Rough figures, taken from calculations and perturbed at random

Compound  Space group  System  Method  Remark  Ε(+6/+4) above the valence band maximum [eV]
monoclinic HfO2  P21/c  nearest-neighbor pair of a C_O substitution and carbon replacing an oxygen atom  approximate HSE06  C_O–C_O(+6) may not be converged; C_O–C_O(+4) has rearranged away from the named sites; a level of C_O–C_O may be missing  1.79